* monocalcium aluminate (P6$_{3}$22), migration of the Ca interstitial, ion charge: 2, path: the easiest: ML-HSE06 on a learned potential's paths barrier height for migration 1.06 eV
* Ru$_{3}$W (P4), $\mathrm{V_{Ru}}$ migration, path: the easiest: ML-r2SCAN on a learned potential's paths barrier height for migration 1.83 eV
* KBa$_{3}$RuO$_{6}$ (R$\bar{3}$c), $\mathrm{V_{Ba}}$ migration, ion charge: 2, path: the easiest: ML-r2SCAN on a learned potential's paths barrier height for migration 1.51 eV
* LaScZn$_{4}$ (P6/mmm), $\mathrm{V_{Sc}}$ migration, path: the easiest: ML-r2SCAN on a learned potential's paths barrier height for migration 1.72 eV
* VCu$_{2}$O$_{4}$ (P6$_{3}$), $\mathrm{v_{O}}$ migration, ion charge: -2, path: the easiest: ML-HSE06 on a learned potential's paths barrier height for migration 0.51 eV
* Al3O3(SbO4) (R3m), Al migration by the vacancy mechanism, charge: 3, path: the easiest: ML-r2SCAN on a learned potential's paths barrier height for migration 1.74 eV
* ZrMnAu$_{6}$ (C2/m), migration of the Au interstitial, path: the easiest: ML-r2SCAN on a learned potential's paths barrier height for migration 0.19 eV
* Nb$_{3}$AlC$_{2}$ (P6$_{3}$/mmc), migration of the Al interstitial, path: the easiest: ML-r2SCAN on a learned potential's paths barrier height for migration 0.20 eV